{"compound": "phenacite-type Li2MoO4", "method": "ML-r²SCAN", "static dielectric constant": 5.19}
{"compound": "SrAu2S2", "space_group": "I41/amd", "method": "ML-r2SCAN and r2SCAN+rVV10", "static dielectric constant": 12.3}